Crystal, Space group, Method, Remark, Result
Ir15AuP16N32, I-4, ML-r2SCAN, -, modulus of rigidity (G) 138 GPa
Mg3BeCu24Sn4Te32, Pm-3m, ML-HSE06, -, predicted bandgap energy 0.00 eV
ScNi2Ge (110), Fm-3m, ML-r2SCAN, -, E_vac − E_F 3.62 eV
"BaO–Bi2O3 glass (78.8 mol% BaO, 21.2 mol% Bi2O3)", -, ML-r2SCAN, a learned potential made the glass, low-frequency dielectric constant 16.0
Sc2TiO5, P-1, ML-r2SCAN, -, static dielectric constant 17.7
SrY2V9CuO20, Cmc21, ML-r2SCAN, -, CBM effective mass 12.2 mₑ
Co3Au12In, P4/mmm, ML-r2SCAN, -, formation energy 0.07 eV per atom
Pd(111)–Li-terminated LiAlO2(101) interface, -, ML-r²SCAN+rVV10 with HSE06 band edges, -, E_c − E_F at the interface 3.38 eV
Zr3TeCl7, P3m1, ML-HSE06, -, predicted bandgap energy 1.24 eV
Mg5Pb3, P63/mcm, ML-r2SCAN, -, average linear thermal expansivity at T = 300 K 20.9 ppm/°C
amorphous Ge22Sb35Te43, -, ML-r²SCAN+rVV10, a learned potential made the glass, Young's modulus 26.1 GPa
K2Rb4Te3O12, I4/mmm, ML-r2SCAN, -, high-frequency relative permittivity 3.00